Learned estimates of DFT results for real and hypothetical materials

crystal	symmetry	case	functional	remark	result
NpBrClF	R3m	Np vacancy, in the growth that favours it most	ML-r²SCAN+rVV10 with HSE06 band edges	further charges may be stable	formation energy with Fermi level in mid gap 1.2 eV
melt-quenched amorphous Ge0.24Si0.34Se0.17S0.25	-	-	ML-r²SCAN+D3	a learned potential made the glass	estimated gap without tail states 1.7 eV
BeCu3O4	Pm-3n	-	ML-r2SCAN meta-GGA	-	hole mass 2.1 m_e
amorphous Sb51Si19Se30	-	-	ML-r2SCAN meta-GGA	a learned potential made the glass	static dielectric constant 22
MAX-phase Ti2AlN (0001) on a cubic LiBr (100) substrate	-	-	ML-r²SCAN+rVV10 with HSE06 band edges	this method failed a lab check	electron barrier 1.5 eV
amorphous SiO2/HfO2 with an oxide layer of Bi	-	-	ML-r2SCAN meta-GGA	a learned potential made the glass; this method failed a lab check; the HfO2 is largely crystalline	threshold shift -0.72 V
Al4CO4	No. 36	carbon-site boron, growth conditions giving the lowest defect formation energy	ML-r²SCAN with HSE06 band edges	further charges may be stable	formation energy with Fermi level in mid gap 2.9 eV
Er2Mo2O9	P213	-	ML-HSE06 hybrid DFT	4f levels left out	estimated band gap 5.3 eV
melt-quenched amorphous GeOxNy (O:N = 83:17)	-	-	an ML model of a learned potential	-	density 3.5 g/cm³
CaInZn	No. 139	-	ML-r2SCAN meta-GGA	-	plasma frequency 4.6 eV
CaPZn (001)	No. 12	-	ML-r2SCAN meta-GGA	-	surface energy 0.7 J/m2
Ge3P2Sc5Th5	No. 139	thorium–scandium anti-site defect pair, charge: 0	ML-r2SCAN meta-GGA	-	energy to exchange two nearby atoms 0.7 eV